Please note that all values here are machine-learned estimates of the indicated method's results, not actual calculations or measurements. Some random noise has been added.

We report the ML-predicted r²SCAN segregation energy (energy change on moving the dopant from inside the semiconductor to its most stable interface site) for substitutional N on the Si site placed at the Os (hcp)-on-Si (111) interface (remark: an idealized interface) as -1.9 eV.
In the case of a nearest-neighbor Al_i–Ru_i pair in CuAu-I ordered In0.5Ga0.5As (P-4m2, an ordered alloy), the complex binding energy for neutral defects (energy released on pairing) from ML-predicted HSE06 is about 1.3 eV.
If you need the binding energy Eb (positive means attraction) for neutral defects for interstitial Au next to interstitial F in cubic Y2O3 (Ia-3), ML-predicted HSE06 gives 1.9 eV.
Evaluating the association energy for neutral pair from neutral constituents (isolated defects minus complex) for a vanadium-on-germanium substitution neighboring a hafnium interstitial in zinc-blende SiGe (atomically ordered alloy) with ML-predicted HSE06 gives 2.2 eV.
In this work, the bulk-to-interface transfer energy (dopant energy at the best interface site minus that in the semiconductor) for an interface between Y2In and SiGe (001) containing Sn occupying one Si site (remark: an idealized interface) at the ML-predicted r²SCAN level is -0.2 eV.
If ML-predicted r²SCAN is used for the Ga-on-Si substitution at the plane of contact between a-Al0.6Hf0.4O1.7 and SiGe (001) (remark: an idealized interface; a learned potential made the glass), the resulting interfacial segregation energy is -0.32 eV.
The segregation energy (dopant energy at the best interface site minus that inside the semiconductor) that ML-predicted r²SCAN assigns to Li at an interstitial site at the junction of GdSi (FeB type) and Si (110) (remark: an idealized interface) is -0.08 eV.
For interstitial Ag where Ni2Ge meets Si (110) (remark: an idealized interface), we find the ML-predicted r²SCAN dopant segregation energy (positive if the dopant prefers the semiconductor interior to every interface site) to be -1.9 eV.
For Te occupying one Si site at the interface between Sn (white tin) and Si (110) (remark: an idealized interface), the segregation energy (best interface site versus semiconductor bulk, negative values favour pile-up) at the ML-predicted r²SCAN level of theory is about -1.8 eV.
If ML-predicted HSE06 is used for vanadium on Si's site next to interstitial Mo in diamond cubic Si (Fd-3m), the resulting association energy (neutral defects, energy cost of separating the pair) is 1.9 eV.
Within the ML-predicted r²SCAN+rVV10 approximation, the relaxed work of separation (cost per unit area of detaching the film, with the impurity on the more favourable face) for the CuZn (110)-on-CoSi2 (111) (fluorite type) interface carrying 2.0 F atoms per square nanometre (remark: this method has passed no lab check, and failed one on pairs that react) takes the value 1.90 J/m².
Here the segregation energy (negative when the best interface site is more stable than a site inside the semiconductor) for an interstitial F atom at the SiGe (001) face beneath a layer of a-Ca0.8Ge0.2O1.2 (remark: an idealized interface; a learned potential made the glass) is given by ML-predicted r²SCAN as about -2.1 eV.
In the case of Pt (001) in contact with ZrSiO4 (100) (zircon type) across an interface containing 8.2e14 atoms/cm² of O (remark: this method failed a lab check: a work of adhesion's change between two substrates), the relaxed work of separation (cost per unit area of detaching the film, with the impurity on the more favourable face) from ML-predicted r²SCAN+rVV10 is 1.5 J/m².
Applied to the Li-Zr pair (Li_i–Zr_i) in Si, ML-predicted HSE06 gives the association energy for neutral pair from neutral constituents (positive means attraction) as 0.51 eV.
The ML-predicted HSE06 E<sub>b</sub> for neutral pair from neutral constituents (energy released on pairing) for an O-for-Si substitution paired with an Ag-for-Si substitution in zinc-blende Si<sub>0.5</sub>Ge<sub>0.5</sub> (compositionally ordered alloy) is 1.2 eV.
The ML-predicted r²SCAN+rVV10 value of the interfacial work of separation for TiN (001) deposited over an amount of O equivalent to 0.29 ML on TaN-terminated Ta2N (11-21) (ε-Fe2N type) (remark: this method has passed no lab check, and failed one on pairs that react) is about 1.22 J/m².
For reference, the ML-predicted r²SCAN+rVV10 relaxed work of adhesion for an interface holding H at 1/2 monolayer coverage between Cr (110) and N-terminated Ti3AlN (001) (antiperovskite type) (remark: this method has passed no lab check, and failed one on pairs that react) is 2.33 J/m².
Checked the ML-predicted HSE06 interstitial trapping energy (energy before capture minus energy after, neutral charge states throughout) for the complex formed when one Fe atom in an interstitial position joins a monovacancy with one Sb substituted in its first shell in diamond-cubic germanium and got about 3.2 eV.
